# Machine-learning estimates for materials that may not exist

trigonal Al4MoC3 (space group P3m1), (10-10) slab
functional: ML-r2SCAN meta-GGA
surface energy: 1.67 J m-2

orthorhombic VNb3BaO6 (space group Pmmm)
functional: ML-r2SCAN meta-GGA
predicted Eg: 0.00 eV

trigonal WCu3CoGdO7 (space group P3m1)
functional: ML-HSE06 hybrid DFT
high-frequency dielectric constant ε∞: 4.82

LaPd5 contact to Ge (001)
functional: ML-r2SCAN with HSE06 band edges
remark: this method failed a lab check
n-type SBH: 0.58 eV

monoclinic HfLu2O5 (space group C2/c)
functional: ML-HSE06 hybrid DFT
remark: without LO-TO splitting
top zone-centre optical mode: 753 cm⁻¹

orthorhombic Zn8Sc3Zr21N7O (space group Cmcm)
functional: ML-r2SCAN meta-GGA
predicted Eg: 0.00 eV

β-Al0.75In0.25GaO3/β-(Al0.75In0.25)2O3, (001) orientation, at the in-plane lattice constant of β-Ga2O3
functional: an ML model of a dielectric-dependent hybrid + spin-orbit coupling
remark: this method failed a lab check
barrier height for holes going from β-Al0.75In0.25GaO3 to β-Al1.5In0.5O3: 0.23 eV

cubic TaAu12O20 (space group I23)
functional: ML-r2SCAN meta-GGA
remark: without LO-TO splitting
top zone-centre optical mode: 732 cm⁻¹

a-SiO2/a-HfO2 heterostructure with a ternary oxide interlayer of 75 cation% Gd and 25 cation% Nd
functional: ML-r2SCAN meta-GGA
remark: a learned potential made the glass; this method failed a lab check; the HfO2 is largely crystalline
Vth shift: -0.485 V

cubic InNaRb2F6 (space group Fm-3m)
functional: ML-HSE06 hybrid DFT
predicted Eg: 7.75 eV

CdMg4Te5 (space group R32)
functional: ML-HSE06 hybrid DFT
predicted Eg: 2.42 eV

Mg (0001)/WSi2 (001) (molybdenum disilicide structure) stack
functional: ML-r2SCAN+rVV10
remark: this method failed a lab check
work of interfacial separation per unit area: 2.16 J m-2